Surrogate-model predictions

{"compound": "rock-salt MgO", "system": "Sr substituting for Mg paired with As occupying one Mg site at nearest-neighbour distance", "method": "ML-HSE06", "charge-conserving binding energy for As_Mg(-1) + Sr_Mg(0) + e⁻ → As_Mg–Sr_Mg(-2) [eV]": 0.52}